{"formula": "Pd3P/GaSb(001) contact", "xc": "ML-DFT (r2SCAN)", "interface energy per unit area [J m-2]": 0.25}
{"formula": "ScIn3/AlGaN2(000-1) contact", "xc": "ML-DFT (r2SCAN)", "interface energy per unit area [J m-2]": 0.47}
{"formula": "PtIn2/β-Ga2O3(100) contact", "xc": "ML-DFT (r2SCAN)", "interface energy per unit area [J m-2]": 1.24}
{"formula": "Zr3Au/β-Ga2O3(-201) contact", "xc": "ML-DFT (r2SCAN)", "interface energy per unit area [J m-2]": -4.33}